formula & theory & remark & result \\
\hline
In0.0625Al0.9375As/In0.125Al0.875As on Zn0.75Cd0.25Se(110) & ML-HSE06 with spin–orbit coupling & this method failed a lab check & Ec(In0.125Al0.875As) - Ec(In0.0625Al0.9375As) 0.02 eV \\
In0.1875Al0.8125As0.6875P0.3125/Al0.0625Ga0.9375As on GaAs(001) & ML-HSE06 with spin–orbit coupling & this method failed a lab check & Ec(Al0.0625Ga0.9375As) - Ec(In0.1875Al0.8125As0.6875P0.3125) -0.07 eV \\
In0.8125Al0.1875As0.625P0.375/CdS1−xTex (x = 0.0625) heterostructure (substrate: InP(001)) & ML-HSE06 with spin–orbit coupling & this method failed a lab check & Ec(CdS0.9375Te0.0625) - Ec(In0.8125Al0.1875As0.625P0.375) -0.20 eV \\
In0.5Al0.5As0.0625P0.9375/In0.375Al0.5Ga0.125As0.875P0.125 heterostructure (substrate: GaAs(001)) & ML-HSE06 with spin–orbit coupling & this method failed a lab check & Ec(In0.375Al0.5Ga0.125As0.875P0.125) - Ec(In0.5Al0.5As0.0625P0.9375) 0.05 eV \\